These notes report only estimates from a machine-learned model of what the named methods would give, not calculations or measurements. Some random noise has been added.

If ML-estimated HSE06 is used for one Ge atom in place of a host In atom immediately neighbouring the C_P substitutional defect in InP (remark: all defects neutral), the resulting pairwise binding energy is 1.08 eV.
In ML-estimated HSE06, the pair binding energy (energy of the isolated neutral defects minus that of the neutral pair) associated with an extra Au atom on the monolayer as a nearest neighbour of the C-on-Mo substitution in monolayer MoTe2 is 2.40 eV.
Density functional theory with ML-estimated HSE06 puts the neutral binding energy (referenced to the two isolated neutral defects, positive if pairing is favoured) for a single Li atom replacing Cd immediately neighbouring a single Bi atom replacing Te in zinc-blende CdTe at 0.31 eV.
The ML-estimated HSE06 result for the neutral-state binding energy of an interstitial Li atom immediately neighbouring one Ti atom in place of a host B atom in cubic BN is 0.8 eV.
For Ag on the Y sublattice as a nearest neighbour of Sr on the Y sublattice in bixbyite Y2O3, ML-estimated HSE06 gives the neutral-pair binding energy (positive when the pair is more stable than its separate neutral parts) as 0.18 eV.
For a complex of substitutional Ta on the Hf site and the C_Hf substitutional defect at nearest-neighbour separation in HfZrO4, the ML-estimated HSE06 pairing energy (isolated neutral defects minus neutral pair, positive if bound) is 0.5 eV.
Modelling a single Si atom replacing S and Sc at a site normally held by Mo on neighbouring sites in MoS2 (P63/mmc) with ML-estimated HSE06, one finds that the defect-pair binding energy (all species neutral, positive for attraction) is 0.2 eV.
Based on ML-estimated HSE06, the pair binding energy (neutral charge states, negative if unbound) for one Sc atom in an interstitial position in the first coordination shell of O at a site normally held by C in C (Fd-3m) is estimated at 7.1 eV.
For the defect-defect binding energy of a defect pair in fluorite CeO2 with an interstitial N atom next to substitutional F on the O site (remark: all defects neutral), ML-estimated HSE06 yields 2.2 eV.
Property: neutral-pair binding energy (positive when the pair is more stable than its separate neutral parts); system: the S interstitial and the Ta_Sc substitutional defect side by side in bixbyite Sc2O3; ML-estimated HSE06 value: 4.5 eV.
For an extra F atom on the monolayer and N on the S sublattice side by side in monolayer WS2, the binding energy (energy released when two neutral defects form a neutral pair) expected from ML-estimated HSE06 is 1.9 eV.
We report the ML-estimated HSE06 neutral-pair binding energy (positive when the pair is more stable than its separate neutral parts) for Cr on the Al sublattice in the first coordination shell of interstitial Pd in zinc-blende AlAs as 0.9 eV.
For a defect pair in α-Al2O3 with substitutional Sb on the Al site next to an extra Au atom between lattice sites, ML-estimated HSE06 gives the pair stabilization energy (energy saved by combining two neutral defects into a neutral complex) as about 3.83 eV.
The ML-estimated HSE06 data give the neutral-state binding energy for one Co atom in an interstitial position and an interstitial Ru atom in adjacent positions in the InGaAs2 lattice as about 1.2 eV.
The ML-estimated HSE06 functional places the pair dissociation energy (energy needed to split the neutral pair into isolated neutral defects) for Li at a site normally held by Ga as a nearest neighbour of an interstitial C atom in zinc-blende GaSb at about 1.71 eV.
